Neural-network predictions for possibly hypothetical materials.

1. Pt3Ga5Si [C2/c]: ML-r²SCAN LSPR quality factor −ε′/ε″ (λ = 633 nm) 1.49
2. Fe2Co4InSi [R-3m]: ML-r²SCAN energy gain of the FM state over the most stable alternative spin configuration 120 meV per magnetic atom
3. Ba4MnO12 [P3121]: ML-r²SCAN Debye-averaged speed of sound 2.60 km s⁻¹
4. ScZrIr [I4/mcm]: ML-r²SCAN minimum principal-axis bare plasma energy ħω_p,min 2.83 eV